Approximate values from a learned model for real and hypothetical materials (not calculations).

At the ML-r2SCAN meta-GGA level, the (100) surface plane of Re8RuOs (space group No. 5) shows a γ_surf of 3.21 J m⁻².
At the ML-r2SCAN meta-GGA level, amorphous Si0.57Hf0.43O1.505N0.33 (remark: a learned potential made the glass) shows a dielectric constant κ (static) of 9.9.